- ML PtTe2 contacted by In(101): ML-r2SCAN+rVV10 unrelaxed work of separation W_sep 0.57 J m⁻²